Surrogate-model predictions for real and hypothetical materials.

ML-r2SCAN with HSE06 band edges run on Cu2KPS4 (No. 31), Zn_Cu center, defect formation energy minimized over growth conditions (remark: further charges may be stable) finished: energy of formation for net charge -1 with the electron chemical potential at the VBM = 3.8 eV
ML-r2SCAN with HSE06 band edges run on Bi12TiO20 (I23), N on O's site, in the growth that favours it most (remark: further charges may be stable) finished: energy of formation for net charge -1 with the electron chemical potential at the VBM = 4.5 eV